Surrogate-model predictions

surrogate r2SCAN+rVV10 predicts that YbPd (111) (Pm-3m) grown on CaSnO3 (01-12) (R-3) (remark: this method failed a lab check: work of separation) has a W_sep of 1.8 J/m2.